# Machine-learning estimates for known or invented materials (not simulated directly)

Calculations on a Na$_2$Te (111)/cubic CdS (110) junction with ML-r²SCAN+rVV10 with HSE06 band edges yield a barrier height for holes going from Na$_2$Te to CdS of 0.4 eV.

With ML-r²SCAN+rVV10 with HSE06 band edges, we obtain for a Pr$_2$O$_2$S (0001)/TiO$_2$ (100) (P4$_2$/mnm) junction (remark: 4f levels left out) a barrier height for holes going from Pr$_2$O$_2$S to TiO$_2$ of 1.2 eV.